Estimates for ideal, clean interfaces

## ZrSi(111) [Cmcm] on YSe(100) [Fm-3m]
estimated r2SCAN+rVV10 results
work of separation: 1.43 J/m²